Estimated by a model fitted to DFT

ZnS (F-43m), Pt migration by the interstitial mechanism, zinc-blende, charge 0 / estimated DFT-r2SCAN / migration barrier 0.78 eV
zinc-blende InP (F-43m, no. 216), interstitial Al diffusion, singly positive / estimated DFT-HSE06 / migration barrier 1.25 eV